Surrogate-model predictions

Compound & Space group & Case & Method & Remark & Result \\
\hline
4H-SiC & - & P_Si-Ti_C pair & ML-predicted HSE06 & shallow levels aren't counted & position of the +2/+1 level above the VBM 0.33 eV \\
monoclinic HfO2 & P21/c & Hf on O's site next to La on Hf's site & surrogate HSE06 & shallow levels aren't counted & -1/-2 thermodynamic level (from VBM) 5.09 eV \\